Machine-learning estimates, not calculations

Formula, Space group, Case, Method, Remark, Result
HfO2, Pca21, single Lu atom replacing Hf and substitutional Al on the Hf site on neighbouring sites, surrogate HSE06, shallow levels aren't counted, CBM-referenced depth of ε(0/-2) 4.64 eV
rutile TiO2, P42/mnm, "Ta on Ti's site next to interstitial vanadium (V, which isn't a vacancy)", estimated HSE06 hybrid DFT, shallow levels aren't counted, transition level below conduction band (+3/+2) 0.81 eV